Estimates, from a fitted model

For each compound: ML-estimated band gap energy [electron volts]; ML-estimated energy of formation [eV/at.]; ML-estimated volume per atom V₀ [Å³]
Zn4Sb3O8Cl is 3.34 -1.6 15.88
In3As2.5P0.5 is 0.52 -0.31 27.5
RbNBaO4 is 4.71 -1.7 17.19
Li0.4Na0.6NbSc0.0076O3 is 3.65 -2.7 11.51
Ti2Bi2S7 is 0.80 -0.9 22.0
Mg0.78Mn0.22SiN2 is 4.44 -1.3 11.06
Tm0.8VLu0.2O4 (I41/amd, No. 141) is 3.67 -3.2 12.96
KBTe2O6 is 4.06 -1.7 15.32